Estimates, from a fitted model

Table. ML-estimated electrical resistivity [μΩ cm].
Ni$_{9}$Si$_{4}$Sm: 90
hexagonal Ho$_{2}$SeSi (P6$_{3}$/mmc, hexagonal): 59
C$_{4}$CrHfNbTi: 120
monoclinic C$_{2}$Ta$_{3}$ (C2/m, monoclinic): 27
K$_{0.95}$Co$_{0.186}$Ni$_{1.674}$Se$_{2}$: 220
Cu$_{6}$Mn$_{2}$Ru: 39
YIr3C2: 90
Ge$_{10}$Hf$_{3}$Mn$_{4}$: 140